Machine-learning estimates, not calculations

We ran ML-estimated r²SCAN+rVV10 on a BAs(110)/SiO2(001) (P4_12_12) junction and found that its ideal work of separation is 1.5 J/m².
We ran ML-estimated r²SCAN+rVV10 on a V(100)/Pr2O2Te(103) junction (remark: this method failed a lab check: work of separation) and found that its ideal work of separation is 1.9 J/m².
We ran ML-estimated r²SCAN+rVV10 on a NaHF2(01-12)/cubic GeTe(110) junction and found that its ideal work of separation is 0.2 J/m².
We ran ML-estimated r²SCAN+rVV10 on a Pt(111)/ZnSnAs2(110) junction (remark: this method failed a lab check: work of separation) and found that its ideal work of separation is 2.4 J/m².
We ran ML-estimated r²SCAN+rVV10 on I-42d AgAlSe2(110) on R-3m RbTmO2(0001) and found that its ideal work of separation is 0.2 J/m².
When Pm-3m LaSn3(100) on Pm-3m FeNi3(100) is calculated with ML-estimated r²SCAN+rVV10, the ideal work of separation is 3.4 J/m².
When Pm-3m PrCd(100) on P-6m2 GaSe(0001) is calculated with ML-estimated r²SCAN+rVV10 (remark: this method failed a lab check: work of separation), the ideal work of separation is 1.5 J/m².
We ran ML-estimated r²SCAN+rVV10 on a Rb2SnCl6(110)/Sr3SiO(100) junction and found that its ideal work of separation is 1.3 J/m².
We ran ML-estimated r²SCAN+rVV10 on Fddd TiSi2(010) on Fm-3m Pd(100) and found that its ideal work of separation is 4.2 J/m².
We ran ML-estimated r²SCAN+rVV10 on Fd-3m HfMo2(100) on Pnma CaSnO3(100) (remark: this method failed a lab check: work of separation) and found that its ideal work of separation is 3.5 J/m².
When a Bi2Te2S(0001)/GaSb(111)A junction is calculated with ML-estimated r²SCAN+rVV10, the ideal work of separation is 0.4 J/m².
We ran ML-estimated r²SCAN+rVV10 on an Ag(111)/CoGe(110) junction and found that its ideal work of separation is 2.1 J/m².